Estimates for ideal, clean interfaces

{"compound": "CoPt(001)/Zr9S2(001) junction", "method": "surrogate r²SCAN+rVV10", "W_sep [J/m²]": 4.72}